Task: estimate the ML-r²SCAN+rVV10 result for rhombohedral Nb4CoTe4 (#166).
Answer: formation energy -0.42 eV/atom

Q: What does ML-r2SCAN give for the (010) surface of Al72O71N24S (Cm)?
A: The ionization energy is 5.42 eV.

Q: What does ML-r²SCAN+rVV10 with HSE06 band edges give for a ZrB2(11-20) (P6/mmm)/GdGaO3(100) (Pnma) stack (remark: this method failed a lab check; 4f levels left out)?
A: The electron barrier is 1.86 eV.

Q: What does ML-r2SCAN give for amorphous Zn55Ge17In18Sn10 oxide (remark: a learned potential made the glass)?
A: The static dielectric constant is 13.1.

Task: estimate the ML-r2SCAN result for rhombohedral Co3Al10Nb4Zr4As (#166).
Answer: shear modulus 102 GPa

Q: What does ML-r²SCAN with HSE06 band edges give for Co on Mg's site in MgSeO4 (Cmcm) (remark: further charges may be stable)?
A: The transition level above valence band (0/-1) is 5.09 eV.

Task: estimate the ML-r²SCAN+U result for Ni3LiF5 (P1).
Answer: shear modulus 33.2 GPa

Q: What does ML-r2SCAN give for orthorhombic RuMnCeB6 (130) (#44)?
A: The surface energy is 2.23 J/m2.